Neural-network predictions for possibly hypothetical materials:

Crystal	Symmetry	Functional	Ideal PCE at 0.5 μm absorber thickness (direct transitions only) [%]
Na5InSe4	P2_1/m	ML-r2SCAN shifted to the HSE06 gap	11.9
CsAs4O6Br	P6/mmm	ML-r2SCAN+rVV10 shifted to the HSE06 gap	0.0
K2YIO6	Fm-3m	ML-r2SCAN shifted to the HSE06 gap	0.0
Cs3InBi2	Ibam	ML-r2SCAN+rVV10 shifted to the HSE06 gap	17.0
Li3PdF5	P4/mbm	ML-r2SCAN shifted to the HSE06 gap	0.1
Rb2Ag2ZrSe4	C222	ML-r2SCAN+rVV10 shifted to the HSE06 gap	3.8
Cs3Ca2NpO6	C2/m	ML-r2SCAN+rVV10 shifted to the HSE06 gap	1.5
LaHCl6	P-3	ML-r2SCAN+U shifted to the HSE06 gap	0.0
SrCaPo2	R-3m	ML-r2SCAN shifted to the HSE06 gap with spin–orbit coupling	18.5
Rh2Ge3Cl8	P4/mbm	ML-r2SCAN+rVV10 shifted to the HSE06 gap	14.0
Ba3Al12Se20	Pmn2_1	ML-r2SCAN+rVV10 shifted to the HSE06 gap	2.1
Rb3NbSe4	I-43m	ML-r2SCAN+rVV10 shifted to the HSE06 gap	9.7